Machine-learning estimates, not calculations

monoclinic hafnium oxide in P21/c, barium replacing hafnium paired with the nitrogen interstitial
functional: ML-HSE06 hybrid DFT
remark: shallow levels aren't counted
(−/3−) charge transition level above the VBM: 3.22 eV

4H-silicon carbide, chlorine replacing carbon paired with chlorine replacing carbon
functional: ML-predicted HSE06 hybrid DFT
pairing energy (positive if bound) for Fermi energy at the conduction band edge: 0.63 eV